compound  symmetry  functional  estimated least direct gap [eV]
Ba3SbO2N2F  C2/c  ML-HSE06 hybrid DFT  3.24